None of the values below was calculated or measured; each is a machine-learned estimate of what the named method would yield. Some random noise has been added.

In ML-HSE06, the defect-pair binding energy associated with the H-on-C substitution next to Zn occupying one Si site in 4H-SiC (remark: all defects neutral) is 2.5 eV.
If you need the defect binding energy (pair and separate parts all uncharged, positive means bound) for the Fe_i defect and Al substituting for Ge in adjacent positions in the SiGe, ordered as zinc blende (the real alloy is random) lattice, ML-HSE06 gives 1.5 eV.
What does ML-r2SCAN give for the relaxed work of separation of CuPd(110) deposited over 1.4e15 atoms/cm² of S on WO2(100) (tugarinovite structure) (remark: not checked against measurements)? 1.62 J/m².
For a system consisting of Ti at a site normally held by Sc next to the Si-on-Sc substitution in Sc2O3 (Ia-3), the ML-HSE06 pair dissociation energy (energy needed to split the neutral pair into isolated neutral defects) is -0.2 eV.
Here the dopant segregation energy (positive if the dopant prefers the semiconductor interior to every interface site) for substitutional Se placed at the Al-on-Si(111) interface (remark: an idealized interface) is given by ML-r2SCAN as -1.53 eV.
For IrO2(110) (rutile structure) covered first with P at a coverage of 1.07 ML and then with Au(111) (remark: this method has passed no lab check, and failed one on pairs that react), the relaxed separation work (lower of the values for leaving the impurity on the film or on the substrate) at the ML-r2SCAN+rVV10 level of theory is 1.5 J/m2.
In this work, the relaxed interfacial work of separation for an overlayer of Cu(001) on ZrC(110) (rock salt structure) with a sheet density of 3.8e14 H atoms per cm² at the buried interface (remark: not checked against measurements) at the ML-r2SCAN level is about 2.3 J/m².
The ML-r2SCAN number for the segregation energy per atom (most stable interface position minus a position inside the semiconductor) of a single Zn interstitial at the interface of amorphous HfSiO4 on Si(001) (remark: an idealized interface; a learned potential made the glass) is about -0.6 eV.
Using ML-HSE06, we find that the defect binding energy (pair and separate parts all uncharged, positive means bound) for a pair of adjacent defects in GaN (P63mc) comprising an interstitial vanadium atom and one Sb atom in place of a host N atom is 1.4 eV.
Density functional theory with ML-r2SCAN puts the dopant segregation energy for the Al_Si substitutional defect where Zr5Te4 meets Si(110) (remark: an idealized interface) at -2.02 eV.
Method: ML-r2SCAN; property: segregation energy; structure: the C interstitial sitting between the VPd3 (relaxed from COD 2311010) film and the SiGe(001) surface (remark: an idealized interface); value: -1.8 eV.
Property: pair binding energy (energy of the isolated neutral defects minus that of the neutral pair); system: the first-neighbour pair formed by B at an interstitial site and a single P atom replacing O in Sc2O3 (Ia-3); ML-HSE06 value: 4.1 eV.
